Machine-learning estimates for possibly hypothetical materials (not first-principles results):

We ran ML-r²SCAN+rVV10 with HSE06 band edges on R-3c InF3(10-11) on Cmcm KCuO2(110) and found that its ΔEv (InF₃ relative to KCuO₂) is -3.57 eV.